Ca3Ti2O6 (space group I4/m) | ML-r²SCAN+U | bulk elastic modulus: 128 GPa
Rh2Cu (space group C2/m) | ML-DFT-r2SCAN | bulk elastic modulus: 235 GPa
Ti5NbBi2 (space group P-4m2) | ML-DFT-r2SCAN | bulk elastic modulus: 117 GPa
ZnGe2S4 (space group P4/nbm) | ML-DFT-r2SCAN | bulk elastic modulus: 32.9 GPa
Mn2TaGa (space group P4/mmm) | ML-DFT-r2SCAN | bulk elastic modulus: 125 GPa
Rb3HfO2 (space group P41212) | ML-DFT-r2SCAN | bulk elastic modulus: 13.3 GPa
Ca2BiInO6 (space group R-3) | ML-DFT-r2SCAN | bulk elastic modulus: 132 GPa
Li22Co11O20F4 (space group C2) | ML-r²SCAN+U | bulk elastic modulus: 104 GPa